Machine-learning estimates, not calculations

When an interstitial Cr atom directly beside In at a site normally held by Hf in monoclinic HfO2 is calculated with estimated HSE06, the Fermi-level-dependent binding energy at the conduction band's bottom is 0.07 eV.